Rough figures, taken from calculations and perturbed at random

{"formula": "α-Al2O3", "sg": "R-3c", "case": "Y_Al substitution beside a magnesium atom occupying an aluminum site", "xc": "approximate HSE06", "binding energy evaluated at the conduction band's bottom [eV]": -0.07}
{"formula": "β-Ga2O3", "case": "substitutional Mg on the Ga site paired with the V_O defect at nearest-neighbour distance", "xc": "approximate HSE06", "binding energy of the pair in charge state +1 [eV]": 1.09}
{"formula": "zinc-blende GaP", "sg": "F-43m", "case": "nearest-neighbor pair of a V_Ga vacancy and a Si_Ga substitution", "xc": "approximate HSE06", "remark": "Si_Ga–v_Ga can rearrange into a lower defect; v_Ga can rearrange into a lower defect", "binding energy associated with Si_Ga(+1) + v_Ga(-1) → Si_Ga–v_Ga(0) [eV]": 0.77}
{"formula": "GaSb", "case": "mobile interstitial Ta in charge state +1, zinc-blende, unpaired electrons: 2", "xc": "approximate r2SCAN", "remark": "The search reached its limit of time before it had tried every likely hop, so a lower path is likelier than usual", "activation energy for migration (in all three dimensions) [eV]": 1.6}
{"formula": "monoclinic ZrO2", "case": "Cl_O-Mg_Zr complex", "xc": "approximate HSE06", "-1/-2 ionization level above the VBM [eV]": 5.55}
{"formula": "zinc-blende ZnSe", "case": "interstitial Hf atom with charge +2", "xc": "approximate r2SCAN", "migration enthalpy (in all three dimensions) [eV]": 0.67}
{"formula": "zinc-blende InP", "case": "Be on In's site next to Mg on In's site", "xc": "approximate HSE06", "transition level above valence band (0/-2) [eV]": 0.55}
{"formula": "β-Si3N4", "sg": "P63/m", "case": "hafnium on the silicon site paired with a vacant nitrogen site", "xc": "approximate HSE06", "E(0/-1) − E_VBM [eV]": 3.39}
{"formula": "wurtzite GaN", "sg": "P63mc", "case": "B at a Ga site next to a Ga vacancy", "xc": "approximate HSE06", "remark": "B_Ga–v_Ga can rearrange into a lower defect", "energy gain upon B_Ga(0) + v_Ga(+1) → B_Ga–v_Ga(+1) [eV]": 0.63}
{"formula": "HfO2", "case": "0 state of C(O) diffusing via V(O), monoclinic", "xc": "approximate r2SCAN", "diffusion barrier (along [0 1 0]) [eV]": 2.81}
{"formula": "wurtzite AlN", "sg": "P63mc", "case": "Ca_Al-Si_Al pair", "xc": "approximate HSE06", "remark": "at or just beyond a band edge in HSE06", "energy of the 0/-2 transition above the valence band top [eV]": 5.8}
{"formula": "SiC", "sg": "F-43m", "case": "vacancy-mediated Sb diffusion, 3C, on Si's site, paired with a vacancy of Si, charge 0, unpaired electrons: 1", "xc": "approximate r2SCAN", "migration barrier (in all three dimensions) [eV]": 4.59}
{"formula": "germanium", "case": "H interstitial immediately neighbouring As on the Ge sublattice", "xc": "approximate HSE06", "binding energy (positive if they attract) (Fermi level at mid-gap) [eV]": 0.91}
{"formula": "SnO2", "case": "interstitial Al atoms, q = +3, rutile", "xc": "approximate HSE06", "diffusion barrier (along [0 0 1]) [eV]": 0.08}
{"formula": "α-quartz SiO2", "case": "Ga on Si's site next to interstitial Li", "xc": "approximate HSE06", "remark": "Ga_Si–Li_i(-2) can rearrange into a lower defect; the host may rearrange around Ga_Si–Li_i(-2); some electrons of Ga_Si–Li_i(-2) may be the host's own; Ga_Si–Li_i can rearrange into a lower defect; the host may rearrange around Li_i(-1)", "energy released by the reaction Ga_Si(-1) + Li_i(-1) → Ga_Si–Li_i(-2) [eV]": 0.23}
{"formula": "GeO2", "sg": "P3121", "case": "interstitial Ta diffusion, α-quartz, charge +5", "xc": "approximate r2SCAN", "remark": "r2SCAN's barrier changed by +0.38 eV from the smaller supercell to the larger, so it may not be converged in the cell's size", "migration barrier (in all three dimensions) [eV]": 2.07}
{"formula": "zincite (ZnO)", "case": "1NN complex of one In atom in place of a host Zn atom with a vacant O site", "xc": "approximate HSE06", "binding energy (positive if they attract) (Fermi level at the valence band's top) [eV]": -1.12}
{"formula": "diamond cubic Si", "case": "Zn at a site normally held by Si directly beside the Co_i defect", "xc": "approximate HSE06", "binding energy of the pair in charge state +1 [eV]": 0.27}
{"formula": "cubic Y2O3", "case": "1NN complex of a vacant O site with the Hf-on-Y substitution", "xc": "approximate HSE06", "binding energy in the neutral charge state [eV]": 0.28}
{"formula": "Hf0.5Zr0.5O2 in hafnia's polar orthorhombic form, with Hf and Zr in alternate (001) planes", "case": "single C atom replacing O and the Ti_Hf substitutional defect side by side", "xc": "approximate HSE06", "remark": "the host may rearrange around C_O–Ti_Hf(+6); C_O–Ti_Hf(+6) may not be converged; the host may rearrange around C_O–Ti_Hf(+4)", "transition level above valence band (+6/+4) [eV]": 2.24}
{"formula": "rutile TiO2", "sg": "P42/mnm", "case": "complex of Mg at a site normally held by Ti and Ga on the Ti sublattice at nearest-neighbour separation", "xc": "approximate HSE06", "remark": "sensitive to the host's soft mode; the host may rearrange around Ga_Ti–Mg_Ti(+2); Ga_Ti–Mg_Ti(0) may not be converged", "thermodynamic charge transition level (+2/0) from the valence band [eV]": 0.56}
{"formula": "bulk 2H-MoS2", "case": "interstitial Ar atom in charge state 0", "xc": "approximate r2SCAN", "remark": "r2SCAN's barrier changed by -0.35 eV from the smaller supercell to the larger, so it may not be converged in the cell's size", "migration enthalpy (within the (0 0 1) plane) [eV]": 1.29}
{"formula": "zinc-blende SiGe", "case": "empty Si lattice site paired with a single Sn atom replacing Ge at nearest-neighbour distance, an ordered alloy", "xc": "approximate HSE06", "remark": "Sn_Ge(0) can rearrange into a lower defect", "complex binding energy with E_F at the conduction band's bottom [eV]": 1.08}
{"formula": "cubic Sc2O3", "case": "Al on the Sc sublattice next to Al substituting for Sc", "xc": "approximate HSE06", "transition level above valence band (+1/0) [eV]": 0.54}